# Neural-network predictions for real and hypothetical materials (not simulated directly)

[ML-r2SCAN] K2HgCl4·H2O (Pbam) (remark: without LO-TO splitting): highest-frequency Γ mode without LO–TO splitting = 3775 cm-1
[ML-r²SCAN+rVV10] Al3IrS6 (Cc): estimated Eg = 1.75 eV
[ML-r²SCAN+rVV10 with HSE06 band edges] orthorhombic Pd3S (001) contact to rhombohedral Sb2Te3 (0001) (remark: this method failed a lab check): Ec − EF at the interface = 0.03 eV
[ML-HSE06] CsK2RbGa9B2 (I4/mmm): estimated Eg = 0.00 eV
[ML-r²SCAN+U] FeInNdO4 (Pnma): bulk modulus = 152 GPa
[ML-r2SCAN] Pd3Zn4 (Immm): plasma frequency = 6.80 eV
[ML-r²SCAN+rVV10] amorphous germanium strontium aluminum titanium oxide (Sr/(Ge+Sr+Al+Ti) = 0.22, Al/(Ge+Sr+Al+Ti) = 0.08, Ti/(Ge+Sr+Al+Ti) = 0.08) (remark: a learned potential made the glass): formation energy per atom (E_form) = -2.29 eV per atom
[ML-r2SCAN] Tc5C2 (C2/c), (100) surface: surface energy per unit area = 2.63 J/m2
[ML-r²SCAN+rVV10] amorphous Si-Ca-H-C (16 at.% Ca, 5 at.% H and 3 at.% C, balance Si, 1.570 g/cc) (remark: a learned potential made the glass): E = 49.4 GPa
[ML-r2SCAN] SrB4N5H (P21/c): estimated Eg = 3.56 eV
[ML-r²SCAN with HSE06's shift] amorphous SiAlBON (31.4 at.% Si, 5.5 at.% Al, 2.4 at.% B, 32.8 at.% O and 27.9 at.% N) (remark: a learned potential made the glass; this method failed a lab check): estimated Tauc-plot optical bandgap = 5.23 eV
[ML-r2SCAN] Ce5Tl2In3Cu5Ag5 (F-43m), (211) surface plane: work function Φ = 3.46 eV